Surrogate-model predictions

{"compound": "P42/mnm Ti2N(110) on I41md TaAs(103)", "method": "surrogate r²SCAN+rVV10", "ideal work of separation [J/m^2]": 3.32}
{"compound": "CoAl(111)/MoSe2(0001)", "method": "surrogate r²SCAN+rVV10", "remark": "this method failed a lab check: work of separation", "ideal work of separation [J/m^2]": 1.44}
{"compound": "I4/mmm In(101) on R-3c AlF3(0001)", "method": "surrogate r²SCAN+rVV10", "remark": "this method failed a lab check: work of separation", "ideal work of separation [J/m^2]": 0.19}
{"compound": "P63/mmc Ho(0001) on P4/nmm PaAs2(001)", "method": "surrogate r²SCAN+rVV10", "ideal work of separation [J/m^2]": 2.55}
{"compound": "P63mc MoN(10-10) on Cmc21 Cs2Se3(010)", "method": "surrogate r²SCAN+rVV10", "remark": "this method failed a lab check: work of separation", "ideal work of separation [J/m^2]": 0.92}
{"compound": "TaB2(10-11)/Ni3Si(111)", "method": "surrogate r²SCAN+rVV10", "ideal work of separation [J/m^2]": 3.87}
{"compound": "HoTl(110)/LaRh2(110)", "method": "surrogate r²SCAN+rVV10", "ideal work of separation [J/m^2]": 3.14}
{"compound": "NiGe(101)/Ti6Ge5(010)", "method": "surrogate r²SCAN+rVV10", "ideal work of separation [J/m^2]": 3.08}
{"compound": "TiSe(10-10)/Rb2O(100)", "method": "surrogate r²SCAN+rVV10", "remark": "this method failed a lab check: work of separation", "ideal work of separation [J/m^2]": 0.31}
{"compound": "Zr(0001)/LiTl(111)", "method": "surrogate r²SCAN+rVV10", "ideal work of separation [J/m^2]": 2.05}
{"compound": "Pt(001) bonded to Mo2C(110)", "method": "surrogate r²SCAN+rVV10", "remark": "this method has passed no lab check, and failed one on pairs that react", "ideal work of separation [J/m^2]": 4.69}
{"compound": "Ti5Se4(110)/HfB2(0001)", "method": "surrogate r²SCAN+rVV10", "ideal work of separation [J/m^2]": 2.5}
{"compound": "YIr2(110)/Sn(101)", "method": "surrogate r²SCAN+rVV10", "ideal work of separation [J/m^2]": 3.28}
{"compound": "LuRh2(100)/Cu(100)", "method": "surrogate r²SCAN+rVV10", "ideal work of separation [J/m^2]": 3.74}
{"compound": "Mg(0001) bonded to brookite-type TiO2(110)", "method": "surrogate r²SCAN+rVV10", "remark": "this method failed a lab check: a work of adhesion's change between two substrates", "ideal work of separation [J/m^2]": 1.45}
{"compound": "β-Co(110)/Sr2Si(100)", "method": "surrogate r²SCAN+rVV10", "remark": "this method failed a lab check: work of separation", "ideal work of separation [J/m^2]": 2.18}